Estimated by a model fitted to DFT

{"formula": "Pd₄Se (001) covered by BaAg₅ (112̄1)", "xc": "ML-predicted r2SCAN+rVV10", "ideal work of separation [J/m²]": 2.91}
{"formula": "InSbS₃ (001) covered by TiAl₃ (101)", "xc": "ML-predicted r2SCAN+rVV10", "remark": "this method failed a lab check: work of separation", "ideal work of separation [J/m²]": 2.43}
{"formula": "InSe (0001) (P6̄m2) covered by NiAl (110)", "xc": "ML-predicted r2SCAN+rVV10", "remark": "this method failed a lab check: work of separation", "ideal work of separation [J/m²]": 0.35}
{"formula": "Sc₂C (0001) covered by PrB₆ (111)", "xc": "ML-predicted r2SCAN+rVV10", "ideal work of separation [J/m²]": 2.85}
{"formula": "Fm-3m TaC(100) on Pm-3m SrMg(100)", "xc": "ML-predicted r2SCAN+rVV10", "ideal work of separation [J/m²]": 1.65}
{"formula": "HfN (100) covered by HgIn (011̄2)", "xc": "ML-predicted r2SCAN+rVV10", "ideal work of separation [J/m²]": 1.58}
{"formula": "CuRhO₂ (101̄4) covered by SnO₂ (101)", "xc": "ML-predicted r2SCAN+rVV10", "ideal work of separation [J/m²]": 2.12}
{"formula": "MnIr (112) covered by Pd₄Se (001)", "xc": "ML-predicted r2SCAN+rVV10", "ideal work of separation [J/m²]": 3.98}
{"formula": "Pb (001) coating on W-terminated WC (0001) (tungsten carbide structure)", "xc": "ML-predicted r2SCAN+rVV10", "remark": "this method has passed no lab check, and failed one on pairs that react", "ideal work of separation [J/m²]": 2.44}
{"formula": "SrBiO₃ (011) covered by Au (111)", "xc": "ML-predicted r2SCAN+rVV10", "remark": "this method failed a lab check: work of separation", "ideal work of separation [J/m²]": 0.86}
{"formula": "RbHgF₃ (110) covered by CuAlSe₂ (110)", "xc": "ML-predicted r2SCAN+rVV10", "ideal work of separation [J/m²]": 1.38}
{"formula": "Fm-3m HfN(100) on Pa-3 MgSe2(110)", "xc": "ML-predicted r2SCAN+rVV10", "remark": "this method failed a lab check: work of separation", "ideal work of separation [J/m²]": 2.11}
{"formula": "Mg₂Sn (111) covered by trigonal SiO₂ (011̄1)", "xc": "ML-predicted r2SCAN+rVV10", "ideal work of separation [J/m²]": 1.25}
{"formula": "Cu (111) covered by LaSn₃ (100)", "xc": "ML-predicted r2SCAN+rVV10", "ideal work of separation [J/m²]": 2.21}
{"formula": "NdBO₃ (100) covered by GaPO₄ (0001)", "xc": "ML-predicted r2SCAN+rVV10", "ideal work of separation [J/m²]": 1.96}
{"formula": "ferroelectric orthorhombic HfO₂ (110) covered by Ba₂OTe (001)", "xc": "ML-predicted r2SCAN+rVV10", "ideal work of separation [J/m²]": 1.18}